ML estimates for possibly hypothetical materials (not calculations)

With ML-r2SCAN, we obtain for Gd3As3Pd4Au2 in P3m1 a reflectance at a wavelength of 633 nm of 47.3 %. With ML-r2SCAN, we obtain for dipotassium dimolybdate in P21/c an energy of the next conduction band above the lowest one of 0.00 eV. Calculations on Sr2LuRuO6 in I-42m with ML-r2SCAN yield a specific isochoric heat capacity c_v at T = 298 K of 0.370 J/(g K). With ML-r2SCAN, we obtain for BaLa2ThN4 in Fmm2 a hole mass parallel to the c-axis of 1.32 mₑ. Calculations on MgPdIrO6 in P-31c with ML-r2SCAN yield a highest lattice vibrational frequency of 700 1/cm. Calculations on Zn2Sn2AsP3 in C2 with ML-r²SCAN+rVV10 yield a vibrational free energy at 298 K of -11 meV atom⁻¹. Calculations on C13F13YO4 in C2 with ML-r²SCAN+rVV10 yield an estimated E_g (direct) of 3.60 eV. Calculations on BaMoO4(001) (I41/a) with a RuS2(100) (Pa-3) overlayer with ML-r²SCAN+rVV10 yield an interface dipole of 0.91 eV. Calculations on RbGaSbH in P3m1 with ML-r2SCAN yield a non-SOC r2SCAN band gap of 1.10 eV. Calculations on NaSc4Ag3Se8 in R3 with ML-r²SCAN+rVV10 shifted to the HSE06 gap yield a coefficient of direct absorption for 589 nm light of 0.0 per μm. With ML-r²SCAN+rVV10 shifted to the HSE06 gap, we obtain for Cs5K5NbSbS8F4 in P21 an optical birefringence at 589 nm of 0.047. Calculations on Ba8Si2P in C2/m with ML-r2SCAN yield a Debye temperature (Θ_D) of 130 K.